Compound, Space group, Theory, Strongest infrared line [cm-1]
Ba2In2(B2O5)(BO3)2, Imma, ML-r2SCAN meta-GGA, 1298
BaThTe₇O₂₄, No. 132, ML-r2SCAN meta-GGA, 594
Na2CdGeTe3Se, Cm, ML-r2SCAN+rVV10 and r2SCAN, 218
SrNi₂Cl₆, No. 162, ML-r2SCAN+U and HSE06, 229
Sr(AsF6)2, P-4m2, ML-r2SCAN+rVV10 and r2SCAN, 641
Li₃BaCuTe₃, No. 139, ML-r2SCAN+rVV10 and r2SCAN, 246
Sr₃GeO₄, No. 31, ML-r2SCAN+rVV10 and r2SCAN, 380
ordered Cd₀.₄Zn₀.₆O, No. 36, ML-r2SCAN meta-GGA, 341
Ra₂WO₃F₄, No. 113, ML-r2SCAN meta-GGA, 648
Ba2ZnBiSb, Cmc21, ML-r2SCAN+rVV10 and r2SCAN, 113
CaGe(PO4)2, P-1, ML-r2SCAN meta-GGA, 1016
PbHf₂O₆, No. 150, ML-r2SCAN meta-GGA, 344
Rb₂YPuS₄, No. 10, ML-r2SCAN+rVV10 and r2SCAN, 181
Sr₃WO₆, No. 14, ML-r2SCAN meta-GGA, 494
Ba2CoInO5, Imma, ML-r2SCAN+U and HSE06, 488
ordered Rb₀.₅Li₀.₅MnSi₂O₆, No. 12, ML-r2SCAN+U and HSE06, 898